Formula	Space group	System	Method	Solution enthalpy referenced to the pure solute element [eV]
Cr	Im-3m	dilute solid solution of aluminum	ML-r²SCAN	-0.4
Mn	Pm-3n	dilute Ba solute	ML-r²SCAN	4.6
3C-Ag	-	dilute solid solution of palladium	ML-r²SCAN	-0.2
face-centered cubic Rh	-	dilute solid solution of hafnium	ML-r²SCAN	-2.6